Estimated by a model fitted to DFT

## LaRu2(111)/LaCd(111) interface
surrogate r2SCAN+rVV10 results
separation work: 2.96 J/m^2